Estimates, from a fitted model

# ML-estimated formation enthalpy per atom [eV atom⁻¹]
SnC2 is 0.66
ZrBr4 is -1.6
Rb2HgS2 is -1.0
Sr3TiGe4O13 is -2.6
Ca3Cd2TeI4O18 is -1.4
Rb2NaLaCl6 is -2.4
PtTa2O6 is -2.4
Cs2KScCl6 is -2.4